- Au alloyed with Ir (T = 800 K): ML-r2SCAN grain boundary segregation free energy -0.06 eV
- Ti alloyed with Te (T = 600 K): ML-r2SCAN grain boundary segregation free energy -0.45 eV
- Ta alloyed with Pd (T = 750 K): ML-r2SCAN grain boundary segregation free energy -0.52 eV
- Pd alloyed with Sr (T = 650 K): ML-r2SCAN grain boundary segregation free energy -1.05 eV
- Cu alloyed with Rh (T = 850 K): ML-r2SCAN grain boundary segregation free energy -0.13 eV
- Cu alloyed with Sn (T = 400 K): ML-r2SCAN grain boundary segregation free energy -0.63 eV
- Co alloyed with Tl (T = 750 K): ML-r2SCAN grain boundary segregation free energy -0.91 eV
- Al alloyed with B (T = 550 K): ML-r2SCAN grain boundary segregation free energy -0.82 eV
- Y in hcp Co at 700 K: ML-r2SCAN grain boundary segregation free energy -1.36 eV
- Al alloyed with W (T = 400 K): ML-r2SCAN grain boundary segregation free energy -0.37 eV
- Al alloyed with Be (T = 500 K): ML-r2SCAN grain boundary segregation free energy -0.38 eV
- Cu alloyed with O (T = 500 K): ML-r2SCAN grain boundary segregation free energy -0.87 eV
- Ba in Ag at 400 K: ML-r2SCAN grain boundary segregation free energy -1.46 eV
- Ru alloyed with Mg (T = 900 K): ML-r2SCAN grain boundary segregation free energy -0.56 eV
- Mg in hcp Co at 900 K: ML-r2SCAN grain boundary segregation free energy -0.45 eV
- Pt alloyed with Y (T = 650 K): ML-r2SCAN grain boundary segregation free energy -0.71 eV
- Ir alloyed with Hg (T = 550 K): ML-r2SCAN grain boundary segregation free energy -1.00 eV
- Rh alloyed with Mn (T = 600 K): ML-r2SCAN grain boundary segregation free energy -0.13 eV
- Mo alloyed with C (T = 900 K): ML-r2SCAN grain boundary segregation free energy -2.19 eV
- Cu alloyed with In (T = 600 K): ML-r2SCAN grain boundary segregation free energy -0.55 eV
- W alloyed with Ge (T = 550 K): ML-r2SCAN grain boundary segregation free energy -1.52 eV
- Al alloyed with Au (T = 650 K): ML-r2SCAN grain boundary segregation free energy -0.44 eV
- Cu alloyed with N (T = 900 K): ML-r2SCAN grain boundary segregation free energy -0.56 eV
- Cu alloyed with N (T = 850 K): ML-r2SCAN grain boundary segregation free energy -0.57 eV